Machine-learning estimates, not calculations

| crystal | symmetry | system | functional | result |
|---|---|---|---|---|
| c-Si | - | complex of Au substituting for Si and an extra, interstitial Ni atom | estimated HSE06 | energy lowering upon pairing, Au_Si(+1) + Ni_i(0) → Au_Si–Ni_i(+1) 0.64 eV |
| wurtzite AlN | - | Se_N-V_Al complex | surrogate HSE06 | pair binding energy at total charge +1 3.13 eV |
| monoclinic HfO2 | P21/c | Mg substituting for Hf next to one Lu atom in place of a host Hf atom | surrogate HSE06 | binding energy (positive if they attract) (between neutral defects) 0.86 eV |
| α-Al2O3 | - | complex of Cd replacing an Al atom and Fe at an Al site | estimated HSE06 | binding energy (positive if they attract) (Cd_Al(-1) + Fe_Al(-1) → Cd_Al–Fe_Al(-2)) -0.35 eV |